Output of a DFT surrogate for possibly hypothetical materials

K2PtSe2 [Immm], at 300 K; ML-DFT-r2SCAN; cutoff frequency for 90% of the phonon heat transport 101 cm-1
BiO9Sm3Te [P63], at 300 K; ML-DFT-r2SCAN; cutoff frequency for 90% of the phonon heat transport 150 cm-1
Cs3NbO4 [Pnma], at 300 K; ML-r2SCAN+rVV10; cutoff frequency for 90% of the phonon heat transport 118 cm-1
BaGaH4 [I422], at 300 K; ML-DFT-r2SCAN; cutoff frequency for 90% of the phonon heat transport 97 cm-1
O6P2Zn [Pbcn], at 300 K; ML-DFT-r2SCAN; cutoff frequency for 90% of the phonon heat transport 370 cm-1
CuO3Si [R3c], at 300 K; ML-r2SCAN+U; cutoff frequency for 90% of the phonon heat transport 220 cm-1
CsPPbS4 [Pnma], at 300 K; ML-r2SCAN+rVV10; cutoff frequency for 90% of the phonon heat transport 101 cm-1
O7P2V [Fdd2], at 300 K; ML-r2SCAN+U; cutoff frequency for 90% of the phonon heat transport 412 cm-1
O4Sn3 [Pbam], at 300 K; ML-DFT-r2SCAN; cutoff frequency for 90% of the phonon heat transport 182 cm-1
Li4Al3Ge3O12Br [P-43n], at 300 K; ML-DFT-r2SCAN; cutoff frequency for 90% of the phonon heat transport 106 cm-1
In2GaVO6 [R3], at 300 K; ML-r2SCAN+U; cutoff frequency for 90% of the phonon heat transport 157 cm-1
AgAsCa [P63/mmc], at 300 K; ML-DFT-r2SCAN; cutoff frequency for 90% of the phonon heat transport 142 cm-1
CuO8P2V [P21/m], at 300 K; ML-DFT-r2SCAN; cutoff frequency for 90% of the phonon heat transport 182 cm-1
O8Sr2Ti2Zr [I4/mmm], at 300 K; ML-DFT-r2SCAN; cutoff frequency for 90% of the phonon heat transport 372 cm-1
NaCa3RuO6 [R-3c], at 300 K; ML-DFT-r2SCAN; cutoff frequency for 90% of the phonon heat transport 215 cm-1
Ca2GeSe4 [I-42m], at 300 K; ML-DFT-r2SCAN; cutoff frequency for 90% of the phonon heat transport 128 cm-1